Calculated results with some random noise added

The complex formed by an oxygen substitutional on nitrogen and a sulfur substitutional on nitrogen (O_N–S_N) in cubic boron nitride was studied in approximate hybrid DFT (HSE06), where its pair binding energy for Fermi level in the middle of the gap (isolated defects minus complex) equals -1.16 eV.